Estimated by a model fitted to DFT

C on the Hf sublattice next to W at a site normally held by Hf in polar orthorhombic HfO2 was studied in ML-predicted HSE06, where its binding energy (positive if they attract) (C_Hf(+1) + W_Hf(+2) → C_Hf–W_Hf(+3)) equals 0.66 eV.

Within ML-predicted HSE06, a complex of gallium replacing an aluminum atom and tantalum on the aluminum site in α-Al2O3 is found to have a binding energy (positive if they attract) (between neutral defects) of 0.23 eV.

Within estimated HSE06, the B_Si-Ca_C complex in 3C-SiC is found to have a binding energy (positive if they attract) (B_Si(-1) + Ca_C(0) → B_Si–Ca_C(-1)) of 2.07 eV.